Machine-learning estimates, not calculations

Calculations on P63/mmc Tl(0001) on Cmcm CaAg(010) with surrogate r²SCAN+rVV10 yield a work of separation of 1.13 J/m².
Calculations on P4/mmm NbIr(110) on Cmcm ZrSi(001) with surrogate r²SCAN+rVV10 yield a work of separation of 3.81 J/m².
With surrogate r²SCAN+rVV10, we obtain for cubic NiAl(110)/cubic GaP(110) (remark: this method failed a lab check: work of separation) a work of separation of 1.47 J/m².
Calculations on Fm-3m NbN(100) on Cmcm SrSn(010) with surrogate r²SCAN+rVV10 yield a work of separation of 0.89 J/m².
With surrogate r²SCAN+rVV10, we obtain for Pm-3m SrMg(110) on Cmcm Ca3VN3(100) (remark: this method failed a lab check: work of separation) a work of separation of 0.78 J/m².
Calculations on Be(0001) on W-ended WC(0001) (tungsten carbide structure) with surrogate r²SCAN+rVV10 (remark: this method has passed no lab check, and failed one on pairs that react) yield a work of separation of 4.58 J/m².
With surrogate r²SCAN+rVV10, we obtain for P63/mmc C(0001) on R-3m Sr2NBr(10-14) (remark: this method failed a lab check: work of separation) a work of separation of 0.25 J/m².
Calculations on Ca(111) on ZrO2(110) (polar orthorhombic hafnia structure) with surrogate r²SCAN+rVV10 (remark: this method failed a lab check: a work of adhesion's change between two substrates) yield a work of separation of 1.65 J/m².
Calculations on hexagonal Pt2Ge(11-21)/tetragonal Ta2Ni(211) with surrogate r²SCAN+rVV10 yield a work of separation of 4.68 J/m².
With surrogate r²SCAN+rVV10, we obtain for tetragonal MoSi2(001)/rhombohedral CaCN2(11-20) (remark: this method failed a lab check: work of separation) a work of separation of 1.09 J/m².
Calculations on cubic LaH2(111)/trigonal Hf2N2S(0001) with surrogate r²SCAN+rVV10 (remark: this method failed a lab check: work of separation) yield a work of separation of 1.46 J/m².
Calculations on cubic Fe(110)/hexagonal CdSe(11-20) with surrogate r²SCAN+rVV10 (remark: this method failed a lab check: work of separation) yield a work of separation of 1.53 J/m².
Calculations on orthorhombic Cu2GeTe3(010)/cubic SnF3(100) with surrogate r²SCAN+rVV10 (remark: this method failed a lab check: work of separation) yield a work of separation of 0.32 J/m².
With surrogate r²SCAN+rVV10, we obtain for orthorhombic Si2CN4(100)/rhombohedral AlF3(01-12) a work of separation of 0.87 J/m².
With surrogate r²SCAN+rVV10, we obtain for tetragonal Ga2AsP(001) [zincblende (100)]/tetragonal AlInP2(001) [zincblende (100)] a work of separation of 2.8 J/m².
With surrogate r²SCAN+rVV10, we obtain for P63/mmc PtSn(10-10) on Fm-3m Pb(111) a work of separation of 1.44 J/m².
With surrogate r²SCAN+rVV10, we obtain for orthorhombic IrSi(011)/hexagonal LaCu2(0001) a work of separation of 2.9 J/m².
With surrogate r²SCAN+rVV10, we obtain for A15 Cr3Si(110)/tetragonal Pt3Ge(112) a work of separation of 5.11 J/m².
With surrogate r²SCAN+rVV10, we obtain for tetragonal Ta2Se(001)/cubic HfB12(100) a work of separation of 0.68 J/m².
Calculations on Fe(110) on In2O3(11−20) (corundum structure) with surrogate r²SCAN+rVV10 (remark: this method failed a lab check: a work of adhesion's change between two substrates) yield a work of separation of 2.47 J/m².
Calculations on cubic RuAl(110)/monoclinic AlWO4(20-1) with surrogate r²SCAN+rVV10 (remark: this method failed a lab check: work of separation) yield a work of separation of 1.22 J/m².
With surrogate r²SCAN+rVV10, we obtain for trigonal CaZn2As2(10-11)/wurtz-stannite Cu2CdSiS4(010) a work of separation of 0.49 J/m².
With surrogate r²SCAN+rVV10, we obtain for orthorhombic GeSe(100)/trigonal CaI2(0001) a work of separation of 0.21 J/m².
With surrogate r²SCAN+rVV10, we obtain for cubic TiW(110) [bcc (110)]/cubic BP(110) (remark: this method failed a lab check: work of separation) a work of separation of 4.52 J/m².
With surrogate r²SCAN+rVV10, we obtain for P63/mmc C(0001) on Fd-3m ScNi2(111) a work of separation of 1.23 J/m².
Calculations on F-43m CdSe(110) on Fm-3m NaI(100) with surrogate r²SCAN+rVV10 yield a work of separation of 0.2 J/m².
With surrogate r²SCAN+rVV10, we obtain for monoclinic PbTi3O7(001)/orthorhombic Y3TaO7(110) a work of separation of 2.09 J/m².
With surrogate r²SCAN+rVV10, we obtain for C2/m Zn2V2O7(110) on R-3m B6P(10-11) a work of separation of 2.69 J/m².
Calculations on tetragonal Ba2ZrO4(001)/trigonal SrZn2P2(0001) with surrogate r²SCAN+rVV10 yield a work of separation of 0.78 J/m².
Calculations on Fm-3m MgO(100) on Pa-3 PtAs2(100) with surrogate r²SCAN+rVV10 yield a work of separation of 0.52 J/m².
Calculations on antiperovskite Na3OCl(100)/rhombohedral RbTbSe2(0001) with surrogate r²SCAN+rVV10 yield a work of separation of 0.41 J/m².
With surrogate r²SCAN+rVV10, we obtain for fcc Al(100)/tetragonal MgF2(101) (remark: this method failed a lab check: work of separation) a work of separation of 0.35 J/m².